crystal & symmetry & case & method & remark & result \\
\hline
InGaAs$_2$ covered by MgN$_{0.26}$O$_{0.61}$ & - & - & ML-r2SCAN with hybrid band edges & a learned potential made the glass; this method failed a lab check & conduction band offset (CBO, Mg$_1$O$_{0.61}$N$_{0.26}$ relative to InGaAs$_2$) 1.35 eV \\
VB4 & Pnnm & B migration by the vacancy mechanism, path: the easiest & ML-r2SCAN on a learned potential's paths & - & E$_m$ 0.89 eV \\
rhombohedral Y$_2$Pd$_3$Ge & R$\bar{3}$m & - & ML-r²SCAN & - & G 44.9 GPa \\
RaHgMgSb2 & Pnma & - & ML-HSE06+D3 & - & predicted band gap 0.47 eV \\
orthorhombic Ba$_2$CdAs$_2$ & Cmc2$_1$ & (100) surface, from the bulk band edges & ML-r2SCAN+rVV10 & - & valence band maximum below the vacuum level 3.50 eV \\
MgRh2SiO6 & P21/c & - & ML-r²SCAN & - & predicted band gap 1.57 eV \\
tetragonal LaAgBi$_2$ & P4/nmm & (102) surface & ML-r2SCAN+rVV10 & - & specific surface energy 0.87 J m-2 \\
CdZnSe2 & R3m & interstitial Cd, in the growth that favours it most & ML-r2SCAN+rVV10 with HSE06 band edges & further charges may be stable & formation energy for E$_F$ in the middle of the band gap 1.20 eV \\
TlNiMo2O8 & P-3m1 & - & ML-r2SCAN+U & - & G 20.5 GPa \\
cubic Li$_3$Sb(110) with an orthorhombic NiSi(011) overlayer, fit 2 & - & - & ML-r2SCAN+rVV10 & this method failed a lab check & work of separation 1.43 J m-2 \\
CrRh5As & P4/mmm & - & ML-r²SCAN & - & predicted band gap 0.00 eV \\
1L PtTe$_2$ in contact with Ru(0001) & - & - & ML-r2SCAN+rVV10 with HSE06 band edges & this method failed a lab check & Φ$_{Bn}$ 1.03 eV \\
monoclinic Zr$_3$Mo$_3$SnP & P2/m & (112) surface & ML-r²SCAN & - & specific surface energy 2.01 J m-2 \\
hexagonal TiB$_2$(0001)/tetragonal Ba$_2$ZrO$_4$(001) & - & - & ML-r2SCAN+rVV10 with HSE06 band edges & this method failed a lab check & Φ$_{Bn}$ 1.10 eV \\
In$_2$AsP(001) contacted by HfNi$_2$Si$_2$ & - & - & ML-r²SCAN & - & interface energy per unit area 0.80 J m-2 \\
rhombohedral HfTaBe$_2$ & R$\bar{3}$m & (10$\bar{1}$7) surface & ML-RPBE & - & N adsorption energy (RPBE) -2.63 eV \\
FrRbHg4F10 & Pma2 & - & ML-r²SCAN & - & predicted band gap 1.55 eV \\
GaN covered by SrHfO$_3$ & - & - & ML-r2SCAN with hybrid band edges & a learned potential made the glass; this method failed a lab check & conduction band offset (CBO, SrHfO$_3$ relative to GaN) 1.81 eV \\
HfO$_2$–crystalline Mo$_3$Ru interface & - & - & ML-r²SCAN & a learned potential made the glass & unrelaxed interfacial separation energy per unit area 2.66 J m-2 \\
Mg3ZnTe4 & P-43m & Ho on Zn's site, in the growth that favours it most & ML-r2SCAN+rVV10 with HSE06 band edges & further charges may be stable & formation energy for E$_F$ in the middle of the band gap 1.04 eV \\
orthorhombic Sr$_2$Ca$_2$Al$_2$PdRh & Imm2 & - & ML-r2SCAN, quasi-harmonic to first order & - & r²SCAN orientation-averaged coefficient of linear thermal expansion at 300 K 15.0 10⁻⁶/K \\
rhombohedral TlBiS$_2$(01$\bar{1}$2) with a rock-salt MgO(100) overlayer & - & - & ML-r2SCAN+rVV10 & this method failed a lab check & work of separation 0.43 J m-2 \\
tetragonal Ag$_2$MnGeS$_4$ & I$\bar{4}$ & - & ML-HSE06 & - & static k value 8.3 \\
GaN(000$\bar{1}$) contacted by ScPt$_3$ & - & - & ML-r2SCAN with HSE06 band edges & this method failed a lab check & Φ$_{Bn}$ 0.62 eV \\